Machine-learning estimates, not calculations

Within surrogate r2SCAN, interstitial tungsten diffusion in SiC (F-43m) (3C, charge +2) is found to have a migration barrier of 1.9 eV.
The N_i-Na_i pair in hexagonal La2O3 was studied in ML-predicted HSE06, where its energy released by the reaction N_i(-1) + Na_i(-1) → N_i–Na_i(-2) equals 0.38 eV.
B substituting for Zr next to the Hf vacancy in Hf0.5Zr0.5O2 in hafnia's polar orthorhombic form, with Hf and Zr in alternate (001) planes was studied in ML-estimated HSE06 (remark: shallow levels aren't counted), where its -2/-3 level, VBM-referenced equals 1.88 eV.
Within ML-predicted HSE06, boron replacing a molybdenum atom beside aluminum at a molybdenum site in 2H-MoS2 (P63/mmc) (remark: shallow levels aren't counted) is found to have a thermodynamic charge transition level (-1/-2) from the valence band of 0.49 eV.
Within ML-predicted HSE06, the Sc_Hf-Si_Hf complex in monoclinic HfO2 is found to have a reaction energy gain for Sc_Hf(-1) + Si_Hf(0) → Sc_Hf–Si_Hf(-1) of 0.25 eV.
Within ML-predicted r2SCAN, C migration by the interstitial mechanism in Al2O3 (C2/m) (θ-phase, charge 0) is found to have a migration barrier of 1.55 eV.
Within estimated HSE06, a nearest-neighbor pair of Si on the As site and a Ge_Ga substitution in zinc-blende GaAs (F-43m) is found to have a binding energy (positive if they attract) (Ge_Ga(+1) + Si_As(-1) → Ge_Ga–Si_As(0)) of 0.58 eV.
Within ML-estimated r2SCAN, sulfur migration by the interstitial mechanism in LaAlO3 (R-3c) (rhombohedral, charge 0) is found to have a migration energy of 1.21 eV.